Estimated by a model fitted to DFT

Crystal & Functional & Remark & Ideal work of separation [J m-2] \\
\hline
YRh$_{2}$ (111) on a Zn (0001) substrate & surrogate r2SCAN+rVV10 & - & 3.14 \\
MgPd (100) on a LaOBr (001) substrate & surrogate r2SCAN+rVV10 & this method failed a lab check: work of separation & 0.52 \\
FePt (101) on a cubic HfO$_{2}$ (111) substrate & surrogate r2SCAN+rVV10 & this method failed a lab check: work of separation & 1.02 \\
ScAl$_{3}$ (110) on an InN (11-20) substrate & surrogate r2SCAN+rVV10 & this method failed a lab check: work of separation & 2.44 \\